Estimated by a model fitted to DFT

| compound | functional | remark | interfacial work of separation [J/m2] |
|---|---|---|---|
| Co(0001)/N-terminated Ta$_{2}$N(−12−11) stack | surrogate r2SCAN+rVV10 | this method has passed no lab check, and failed one on pairs that react | 3.78 |
| RuAl(100) [Pm-3m]/Ir(110) [Fm-3m] interface | surrogate r2SCAN+rVV10 | - | 5.31 |
| Mg(10-10) [P6$_{3}$/mmc]/InBr(010) [Cmcm] interface | surrogate r2SCAN+rVV10 | this method failed a lab check: work of separation | 0.45 |
| RuO$_{2}$(110) [P4$_{2}$/mnm]/ScB$_{12}$(110) [Fm-3m] interface | surrogate r2SCAN+rVV10 | - | 3.83 |
| Fd-3m ZnAl2O4(100) on P42/nmc HfO2(001) | surrogate r2SCAN+rVV10 | - | 2.98 |
| ZrSi(010) [Cmcm]/Nb$_{5}$Se$_{4}$(110) [I4/m] interface | surrogate r2SCAN+rVV10 | - | 1.42 |
| Fd-3m LaMg2(110) on Ia-3 Mg3P2(110) | surrogate r2SCAN+rVV10 | this method failed a lab check: work of separation | 1.59 |
| ZrW$_{2}$(100) [Fd-3m]/Sb$_{2}$S$_{3}$(100) [Pnma] interface | surrogate r2SCAN+rVV10 | this method failed a lab check: work of separation | 3.53 |
| Ir$_{2}$P(100) [Fm-3m]/SrTiO$_{3}$(100) [Pm-3m] interface | surrogate r2SCAN+rVV10 | this method failed a lab check: work of separation | 3.48 |
| Fe(100) [Im-3m]/HfSe$_{3}$(001) [P2$_{1}$/m] interface | surrogate r2SCAN+rVV10 | this method failed a lab check: work of separation | 1.63 |
| LaN(100) [Fm-3m]/BaMg$_{2}$P$_{2}$(0001) [P-3m1] interface | surrogate r2SCAN+rVV10 | - | 1.31 |
| HoTl(111) [Pm-3m]/AlGaN$_{2}$(110) [Pmc2$_{1}$] [wurtzite (10-10)] interface | surrogate r2SCAN+rVV10 | this method failed a lab check: work of separation | 2.2 |
| BaMoO$_{4}$(112) [I4$_{1}$/a]/Ge$_{4}$As$_{2}$Te$_{7}$(0001) [R-3m] interface | surrogate r2SCAN+rVV10 | - | 0.41 |
| I41/amd WB(112) on I-4 Ni3P(110) | surrogate r2SCAN+rVV10 | - | 3.39 |
| RuO$_{2}$(110) [P4$_{2}$/mnm]/TiW(100) [Fd-3m] [bcc (100)] interface | surrogate r2SCAN+rVV10 | - | 6.27 |
| TlAgTe(001) [Pnma]/B(10-11) [R-3m] interface | surrogate r2SCAN+rVV10 | - | 1.68 |